Estimated by a model fitted to DFT

surrogate HSE06 hybrid DFT predicts that the scandium–titanium complex (Sc_Ge–Ti_Ge) in argutite (GeO2) has a pairing energy for Sc_Ge^• + Ti_Ge^× ⇌ (Sc_Ge–Ti_Ge)^• (isolated defects minus complex) of 0.25 eV.
estimated HSE06 hybrid DFT predicts that the phosphorus–nickel complex (P_C–Ni_i) in 4H-SiC has a pairing energy for neutral pair from neutral constituents (isolated defects minus complex) of 0.84 eV.
ML-predicted HSE06 hybrid DFT predicts that the aluminum–beryllium complex (Al_In–Be_Zn) in ZnGaInO4 (space group P2/m, monoclinic) (ordered alloy phase) has a pairing energy for neutral pair from neutral constituents (isolated defects minus complex) of -0.05 eV.
ML-estimated HSE06 hybrid DFT gives In on Zn's site next to Si on Te's site in ZnTe (space group F-43m) a pairing energy for In_Zn^• + Si_Te^× ⇌ (In_Zn–Si_Te)^• (isolated defects minus complex) of 0.33 eV.
ML-estimated HSE06 hybrid DFT gives the manganese–strontium complex (Mn_Ga–Sr_Ga) in wurtzite GaN (space group P63mc, hexagonal) a pairing energy for neutral pair from neutral constituents (isolated defects minus complex) of 1.14 eV.
ML-HSE06 hybrid DFT predicts that the calcium–phosphorus complex (Ca_Hf–P_Zr) in ordered Hf0.5Zr0.5O2 (space group Pc, monoclinic) (ordered alloy phase) has a pairing energy for neutral pair from neutral constituents (isolated defects minus complex) of 4.25 eV.
ML-HSE06 hybrid DFT predicts that Sn on Al's site next to interstitial H in α-Al2O3 (space group R-3c) has a pairing energy for Fermi level at the conduction band minimum (isolated defects minus complex) of 0.3 eV.
ML-predicted HSE06 hybrid DFT gives the cadmium–antimony complex (Cd_Si–Sb_Zr) in ZrSiO4 (space group I41/amd, tetragonal) a pairing energy for Cd_Si′′ + Sb_Zr′ ⇌ (Cd_Si–Sb_Zr)′′′ (isolated defects minus complex) of -0.27 eV.
ML-predicted HSE06 hybrid DFT gives Sn on La's site next to interstitial N in hexagonal La2O3 (space group P-3m1) a pairing energy for Sn_La^• + N_i^•• ⇌ (Sn_La–N_i)^••• (isolated defects minus complex) of 0.43 eV.
ML-predicted HSE06 hybrid DFT gives Si on C's site next to interstitial Fe in C (space group Fd-3m) a pairing energy for Si_C^× + Fe_i^•• ⇌ (Si_C–Fe_i)^•• (isolated defects minus complex) of 0.48 eV.
ML-HSE06 hybrid DFT predicts that the tellurium–fluorine complex (Te_As–F_i) in zinc-blende GaAs has a pairing energy for Fermi level at the conduction band minimum (isolated defects minus complex) of 0.44 eV.
surrogate HSE06 hybrid DFT predicts that the sulfur–tantalum complex (S_Te–Ta_Cd) in zinc-blende CdTe (space group F-43m, cubic) has a pairing energy for Fermi level in the middle of the gap (isolated defects minus complex) of 0.1 eV.
ML-estimated HSE06 hybrid DFT predicts that Cl on O's site next to Si on In's site in bixbyite In2O3 (space group Ia-3) has a pairing energy for Fermi level in the middle of the gap (isolated defects minus complex) of -0.07 eV.
ML-HSE06 hybrid DFT gives the niobium–antimony complex (Nb_Ge–Sb_Ge) in diamond-cubic Ge a pairing energy for Nb_Ge′ + Sb_Ge^• ⇌ (Nb_Ge–Sb_Ge)^× (isolated defects minus complex) of 0.64 eV.
ML-estimated HSE06 hybrid DFT predicts that the sulfur–silicon complex (S_O–Si_O) in α-quartz SiO2 (space group P3221, trigonal) has a pairing energy for S_O^× + Si_O′′ ⇌ (S_O–Si_O)′′ (isolated defects minus complex) of 1.07 eV.
ML-HSE06 hybrid DFT predicts that La on Hf's site next to interstitial Cr in monoclinic HfO2 (space group P21/c) has a pairing energy for Fermi level at the host's own trapped hole's level (isolated defects minus complex) of 0.25 eV.